Estimated by a model fitted to DFT

| formula | functional | remark | interfacial work of separation [J/m2] |
|---|---|---|---|
| MgSe(100)/Co$_3$O$_4$(100) interface | ML-r²SCAN+rVV10 | - | 1.89 |
| C-terminated Ti$_3$AlC(001) (antiperovskite type) with an Ag(001) overlayer | ML-r²SCAN+rVV10 | this method has passed no lab check, and failed one on pairs that react | 2.03 |